{"formula": "tetragonal PaAs₂(101) on top of cubic GeTe(110)", "xc": "ML-r2SCAN+rVV10 with HSE06 band edges", "remark": "this method failed a lab check", "Schottky barrier Φ_n [eV]": 0.36}